Estimated by a model fitted to DFT

| formula | space group | case | method | result |
|---|---|---|---|---|
| zinc-blende SiGe | - | Sn on the Si site complexed with Co in an interstitial position, alloy with ordered site occupancy | ML-estimated HSE06 | binding energy for Sn(Si)⁰ + Coᵢ⁺¹ → (Sn(Si)-Coᵢ)⁺¹ (energy released on pairing) 0.03 eV |
| diamond cubic Si | Fd-3m | P on Si's site next to Pd on Si's site | ML-estimated HSE06 | binding energy for P(Si)⁺¹ + Pd(Si)⁻¹ → (P(Si)-Pd(Si))⁰ (energy released on pairing) 0.85 eV |